Surrogate-model predictions

In0.9375Al0.0625As/In0.4375Al0.375Ga0.1875Sb on In0.625Al0.375As(001)
functional: ML-HSE06 + spin-orbit coupling
remark: this method failed a lab check
valence band discontinuity ΔEv (positive if higher in In0.9375Al0.0625As): -0.8 eV

Cd0.1875Mg0.8125S0.3125Se0.6875/AlAs1−xPx (x = 0.3125) interface (substrate: Ge(110))
functional: ML-HSE06 + spin-orbit coupling
remark: this method failed a lab check
valence band discontinuity ΔEv (positive if higher in Cd0.1875Mg0.8125S0.3125Se0.6875): -1.2 eV